Product: LaBi2Au3
ML-estimated lattice contribution to the thermal conductivity: 1.23 W/(m K)

Does anyone have the ML-estimated lattice part of the thermal conductivity of SiBiO3 handy?
It's 4.01 W/(m K).

PdTi(NiSb)2    ML-estimated lattice contribution to the thermal conductivity    3.17 W/(m K)

Product: La0.89Fe3.68Ca0.32Sb12.02
ML-estimated lattice thermal conductivity: 1.62 W/m·K